However they are worded, all statements below give machine-learned estimates of the named method's results, not calculations or measurements. Some random noise has been added.

In surrogate r2SCAN+rVV10, the interfacial work of separation (both surfaces relaxed, impurity retained by the one that binds it more strongly) associated with the AgMg(110)/CuAl2-type W2B(101) boundary decorated with N at a coverage of 0.19 ML (remark: this method has passed no lab check, and failed one on pairs that react) is 2.7 J/m².
The surrogate r2SCAN+rVV10 work of separation (relaxed separated slabs minus the joined interface, per unit area, with the impurity on its preferred side) for Pd(001) on tetragonal zirconia-type ZrO2(101) with Cl at 1/4 monolayer coverage between them (remark: this method failed a lab check: a work of adhesion's change between two substrates) is about 0.5 J/m2.
Entry for an interface holding F impurities at 8.7e14 cm⁻² between Re(0001) and tugarinovite-type MoO2(010) (remark: not checked against measurements): surrogate r2SCAN work of separation (relaxed, with the impurity staying on whichever surface gives the lower energy) = 1.4 J/m².
In surrogate r2SCAN+rVV10, the relaxed work of separation (impurity left on the energetically preferred surface) associated with the Sn(100)/Ti-ended Ti3SiC2(0001) (312 MAX structure) stack with F impurities at 6.2e14 cm⁻² between the layers (remark: this method has passed no lab check, and failed one on pairs that react) is 1.4 J/m².
In this work, the relaxed film-substrate work of separation for TiN(001) on SiO2(0001) (quartz structure) with 12.6 atoms/nm² of P trapped beneath the film (remark: not checked against measurements) at the surrogate r2SCAN level is 0.2 J/m2.
[surrogate r2SCAN+rVV10] The relaxed interfacial work of separation for the interface between NiAl(110) and B-ended aluminium diboride-type YB2(0001) containing 3.2e14 atoms/cm² of O (remark: this method has passed no lab check, and failed one on pairs that react) is 3.3 J/m².
Estimated relaxed separation work for a layer of Tl(0001) on a substrate of Ti-ended 211 MAX-type Ti2AlN(0001) with 1.22 ML of Mn sandwiched between them (remark: not checked against measurements) (surrogate r2SCAN): 2.3 J/m2.
Based on surrogate r2SCAN, the relaxed work of adhesion for a layer of Ir(111) on a substrate of α-silicon nitride-type Si3N4(0001) with a sheet density of 1.3e15 F atoms per cm² sandwiched between them (remark: not checked against measurements) is estimated at about 0.4 J/m².
The predicted relaxed work of adhesion for the Ni(001)/Ga2O3(010) (β-gallia structure) boundary decorated with H impurities at 5.1e14 cm⁻² (remark: not checked against measurements), using surrogate r2SCAN, is 1.7 J/m2.
Next is Co(0001) bonded to YOF(0001) (rhombohedral oxyfluoride structure) with H at a dose of 9.4e14 cm^-2 in between (remark: this method failed a lab check: a work of adhesion's change between two substrates), where surrogate r2SCAN+rVV10 puts the relaxed work of separation (impurity left on the energetically preferred surface) at about 0.35 J/m2.
For the interface between Rh(001) and CaTiO3(100) (orthorhombic perovskite structure) containing S at 0.67 monolayer coverage (remark: not checked against measurements), the relaxed work of adhesion at the surrogate r2SCAN level of theory is 0.2 J/m2.
We consider the Ag(001)-on-Ti-ended Ti5Si3(0001) (Mn5Si3 structure) interface carrying 1.0e15 atoms/cm² of C (remark: not checked against measurements), for which the surrogate r2SCAN relaxed work of adhesion is 0.91 J/m2.
The table lists the surrogate r2SCAN work of separation (relaxed, with the impurity staying on whichever surface gives the lower energy) for Cu(001)/Al-ended 211 MAX-type V2AlC(0001) with F at 0.44 monolayer coverage between film and substrate (remark: not checked against measurements) as 0.9 J/m².
Surrogate r2SCAN predicts the impurity-modified work of separation for α-MoB-type WB(110) coated with Sn(100), with 8.1 atoms of Cl per square nanometre at the boundary (remark: not checked against measurements) to be 0.41 J/m².
